Approximate values from a learned model for possibly hypothetical materials (not simulated directly):

Crystal	Functional	Remark	VBM of the first layer relative to the second layer [eV]
InxGa1−xAs (x = 0.9375)/In0.75Al0.25As0.8125Sb0.1875 heterojunction, strained to In0.6875Ga0.3125As (001)	ML-HSE06+SOC	this method failed a lab check	-0.09